Surrogate-model predictions

Fm-3m ZrO2(111) on Fd-3m C(110) by ML-estimated r2SCAN+rVV10 → separation work 1.5 J/m^2
P3121 BeF2(10-11) on Pmn21 AgCd2GaS4(100) by ML-estimated r2SCAN+rVV10 → separation work 0.6 J/m^2
InGaAs₂ (100) [zincblende (110)] with an InTe (100) overlayer by ML-estimated r2SCAN+rVV10 (remark: this method failed a lab check: work of separation) → separation work 0.6 J/m^2
Ta₃S₂ (010) with a tetragonal MoO₂ (101) overlayer by ML-estimated r2SCAN+rVV10 → separation work 0.7 J/m^2